ML-r2SCAN+rVV10 gives the Ti(10-10)/monolayer MoSSe (Se side down) contact an unrelaxed W_sep of 2.78 J m-2. ML-r2SCAN+rVV10 gives monolayer SnO on NiAl(110) an unrelaxed W_sep of 1.15 J m-2.